Machine-learning estimates, not calculations

compound  space group  case  theory  remark  result
monoclinic ZrO2  P2_1/c  Mg substituting for Zr complexed with Si substituting for O  estimated HSE  -  E_bind (positive if bound) for (Mg_Zr–Si_O)^{×} from Mg_Zr′′ + Si_O^{••} 2.16 eV
quartz (SiO2)  P3_221  I substituting for O complexed with a vacant O site  estimated HSE  -  E_bind (positive if bound) for (I_O–Va_O)^{×} from I_O^{×} + Va_O^{×} 1.31 eV
ordered Si0.5Ge0.5  F-43m  diffusion of interstitial Pd, ordered zinc-blende, q=+2  surrogate r²SCAN  -  migration barrier 0.6 eV
monoclinic HfO2  P21/c  F on O's site next to interstitial Cu  ML-HSE  shallow levels aren't counted  transition level (2+/0) above E_v 4.49 eV
h-BN  P6_3/mmc  Cl substituting for N complexed with Ti substituting for B  surrogate HSE  shallow levels aren't counted  double donor level (2+/+) above E_v 1.88 eV
GaN  -  Si substituting for Ga complexed with Sr substituting for Ga  estimated HSE  shallow levels aren't counted  donor level (+/0) above E_v 0.39 eV
ZrSiO4  I4_1/amd  Mg substituting for Zr complexed with W substituting for Si  ML-predicted HSE  -  E_bind (positive if bound) for E_F at the VBM 0 eV
Sc2O3  Ia-3  Sn migration by the interstitial mechanism, bixbyite, charge +2  surrogate r²SCAN  -  migration barrier 1.67 eV
4H-SiC  P6_3mc  Ni substituting for C complexed with interstitial H  estimated HSE  -  E_bind (positive if bound) for E_F at the CBM 0.14 eV
zinc-blende GaP  F-43m  Si on Ga's site next to interstitial O  surrogate HSE  -  E_bind (positive if bound) for E_F at the VBM 0.32 eV
MgO  -  Na substituting for Mg complexed with interstitial Cu  estimated HSE  -  E_bind (positive if bound) for E_F at the VBM 1.22 eV
rutile GeO2  P4_2/mnm  Li substituting for Ge complexed with an O-on-Ge antisite  ML-HSE  -  E_bind (positive if bound) for neutral pair from neutral constituents 3.04 eV
AlN  -  Be substituting for Al complexed with La substituting for Al  ML-predicted HSE  -  E_bind (positive if bound) for neutral pair from neutral constituents 0.74 eV
BeO  P63mc  Se migration by the vacancy mechanism, wurtzite, on O's site, paired with a vacancy of O, charge +2  ML-estimated r²SCAN  -  migration barrier 3.22 eV
anatase TiO2  I4_1/amd  interstitial Be complexed with interstitial N  ML-HSE  -  E_bind (positive if bound) for (Be_i–N_i)^{••••••} from Be_i^{••} + N_i^{••••} -0.59 eV
Si2N2O  Cmc2_1  Cl substituting for O complexed with interstitial H  ML-predicted HSE  -  E_bind (positive if bound) for (Cl_O–H_i)^{••} from Cl_O^{•} + H_i^{•} -0.44 eV
C  Fd-3m  Ni migration by the vacancy mechanism, diamond-cubic, on C's site, paired with a vacancy of C, charge +1  estimated HSE  -  migration barrier 7.22 eV
Rh  -  diffusion of the In_Rh-Va_Rh complex  estimated r²SCAN  -  migration barrier 2.01 eV
Y3Al5O12  Ia-3d  Br migration by the interstitial mechanism, garnet, charge +1  surrogate r²SCAN  -  migration barrier 0.72 eV
rutile SnO2  -  Cl substituting for O complexed with Nb substituting for Sn  ML-estimated HSE  -  E_bind (positive if bound) for E_F at midgap -0.37 eV
HfZrO4  Pc  Cu on Zr's site next to interstitial K, an ordered alloy  ML-HSE  shallow levels aren't counted  acceptor level (0/−) above E_v 1.62 eV
Si  -  diffusion of interstitial W, q=0  ML-predicted r²SCAN  -  migration barrier 1.9 eV
GaAs  -  C substituting for As complexed with Ni substituting for Ga  surrogate HSE  -  E_bind (positive if bound) for (C_As–Ni_Ga)′ from C_As′ + Ni_Ga^{×} -0.11 eV
theta-Al2O3  C2/m  Ag on Al's site next to Ge on Al's site  surrogate HSE  shallow levels aren't counted  transition level (−/3−) above E_v 6.03 eV